Predictions of a model fitted to DFT (not first-principles results):

When CuPd(110) deposited on α-silicon nitride-type Si3N4(10−10) is calculated with ML-r²SCAN+rVV10 with HSE06 band edges, the electron injection barrier is 4.29 eV.
We ran ML-r²SCAN+rVV10 on Sr(111) deposited on HfSiO4(101) (remark: this method failed a lab check) and found that its work of separation (WoS) is 1.46 J/m².
When non-crystalline Ag10Te15Se75 (at.%) is calculated with ML-r²SCAN+rVV10 (remark: a learned potential made the glass), the formation energy per atom is 0.09 eV per atom.
When Ba15 Be1 Si2 Sn3 Te19 (space group P-1) is calculated with ML-HSE06, the heat of formation is -1.50 eV per atom.
We ran ML-r²SCAN+rVV10 with HSE06 band edges on the point defect Nb_Zr in F6 Sn1 Zr1 (space group P2/c) (remark: further charges may be stable) and found that its charge-state transition level (0/+) referenced to the VBM is 2.49 eV.
When Ni3Ge on BeTe(001) is calculated with ML-r²SCAN with HSE06 band edges (remark: this method failed a lab check), the electron injection barrier is 1.94 eV.
We ran ML-HSE06 on the Cl7 Se5 Ti3(10-1) surface (space group P21/m) (from the bulk band edges) and found that its VBM depth below vacuum is 6.24 eV.
We ran ML-r²SCAN+rVV10 on non-crystalline Ti0.65Hf0.35O0.839N0.774 (remark: a learned potential made the glass) and found that its Young's modulus of elasticity is 159 GPa.
When crystalline MoZrC2 on top of a-HfO2, with 2 interfacial O atoms per nm² is calculated with ML-r2SCAN (remark: a learned potential made the glass), the unrelaxed W_sep is 3.39 J/m².
When C1 Ga1 Ta3 (space group Cmcm) is calculated with ML-r²SCAN, from the Fermi surface, the mean free-carrier plasma frequency ωpl is 3.49 eV.
When non-crystalline In0.84Zr0.16O0.431N0.766 is calculated with ML-r²SCAN with HSE06's shift (remark: a learned potential made the glass; this method failed a lab check), the predicted Tauc band gap is 1.69 eV.
We ran ML-r²SCAN+rVV10 on an Y2C(0001)/Ta(111) stack (remark: this method failed a lab check) and found that its work of interfacial separation is 2.57 J/m².
When Fr1 H2 P1 (space group P1) is calculated with ML-r²SCAN+rVV10, the predicted bandgap energy is 2.14 eV.
When the junction between PbSnO3 and KNbO3, pseudomorphic on LaInO3(001) is calculated with an ML model of a dielectric-dependent hybrid + SOC (remark: this method failed a lab check), the ΔEv (PbSnO3 relative to KNbO3) is 0.18 eV.
We ran ML-r²SCAN+rVV10 with HSE06 band edges on CaI2(0001) on SrMg2Sb2(0001) and found that its ΔEv (CaI2 relative to SrMg2Sb2) is -3.31 eV.
When non-crystalline (SiO2)0.83(SrO)0.17 is calculated with ML-r²SCAN+rVV10 (remark: a learned potential made the glass), the dens. is 2.68 g/cm³.
When the point defect V_Sr^{0} in B3 In1 O9 Sr3 (space group R-3) (Sr-rich regime) is calculated with ML-r2SCAN, the defect formation energy is 10.02 eV.
When Cu2Th3S7 (space group P21/c) is calculated with ML-r²SCAN+rVV10, the Tr(κL)/3 of the isotopically pure material at 300 K (BTE, r2SCAN functional) is 1.45 W m-1 K-1.
When Cs vacancy in Cs2ZnVS4 (space group Pc) is calculated with ML-HSE06 (remark: further charges may be stable), the acceptor ionization energy (-/0) is 0.39 eV.
We ran ML-r2SCAN on a La5Si3/AlN(000-1) Schottky contact and found that its interfacial energy is 1.44 J/m².
When the (011) surface of Y2Zr3Ge4 (space group P21/c) is calculated with ML-r²SCAN+rVV10, the workfunction is 3.56 eV.
When the In2 S3 Se1 U2(001) surface (space group C2) is calculated with ML-r²SCAN+rVV10, the surface energy is 0.43 J/m².
We ran ML-PBEsol on B1 Mg3 N1 (space group P-3m1) and found that its shear modulus μ is 44.3 GPa.
We ran ML-HSE06+D3 on Cr5 P2 Rb1 S7 Si2 (space group R3m) and found that its predicted bandgap energy is 0.68 eV.